Properties predicted by machine learning for known or invented materials (not first-principles results)

| Crystal | Space group | Case | Theory | Remark | Result |
|---|---|---|---|---|---|
| AuC2GaZr4(11-20) surface | P-6m2 | - | ML-DFT-r2SCAN | - | oxygen adsorption energy calculated with the r²SCAN functional -2.9 eV |
| film of B0.6Ho0.4O1.5 on SiGe | - | - | ML-r2SCAN with hybrid band edges | a learned potential made the glass; this method failed a lab check; 4f levels left out | electron barrier height 3.0 eV |
| Bi2Lu6O24Sb3Ti2 | Amm2 | - | ML-DFT-r2SCAN | - | ΔE_f -2.8 eV atom⁻¹ |
| Bi3In4P(210) surface | P-43m | - | ML-r2SCAN+D4 | - | specific surface energy 0.5 J/m² |
| CdIn4Se5 | P-1 | indium diffusion via vacancies, ion charge: 2, path: the easiest | ML-r2SCAN on a learned potential's paths | - | diffusion barrier 0.9 eV |
| Ga2Hf36MoO20 | I4mm | - | ML-DFT (LDA) | - | modulus of rigidity 108 GPa |
| Y12Al12Co3Ni | P63/mmc | neutral Ni vacancy, Ni-rich | ML-DFT-r2SCAN | - | E_f 1.6 eV |
| Rb6Ra3Sr2Si6O20 | C2/c | - | ML-DFT-r2SCAN | - | predicted E_gap 4.8 eV |
| Rh(001) on a B-terminated aluminium diboride-structured TaB2(0001) substrate | - | - | ML-r2SCAN+rVV10 | this method failed a lab check | interfacial work of separation 5.0 J/m² |
| BaLaOs2PaSZr3 | P4/nmm | - | ML-DFT-r2SCAN | - | predicted E_gap 0.0 eV |
| crystalline Mo3TaC4 on amorphous ZrO2 | - | - | ML-DFT-r2SCAN | a learned potential made the glass | unrelaxed work of separation 1.6 J/m² |
| Sr2PbO4 | Pnma | interstitial O, in the growth that favours it most | ML-r2SCAN with HSE06 band edges | further charges may be stable | formation energy (E_F = E_g/2) 1.9 eV |
| In0.75Al0.25As0.1875P0.8125–Ge heterointerface (substrate: Si0.5Ge0.5(001)) | - | - | ML-HSE06+SOC | this method failed a lab check | hole barrier from In0.75Al0.25As0.1875P0.8125 into Ge -0.9 eV |
| Al12Ga2N8O10Ra | P-1 | evaluated at temperature T = 300 K | ML-DFT-r2SCAN | - | lattice thermal conductivity κ_pure of isotopically pure material 10 W/(m·K) |
| Ba8HfMg8O48Ti15(010) surface | Cc | - | ML-DFT-r2SCAN | - | specific surface energy 1.2 J/m² |
| OsSn2 | Cmce | neutral Sn vacancy, Sn-rich | ML-DFT-r2SCAN | - | E_f 2.2 eV |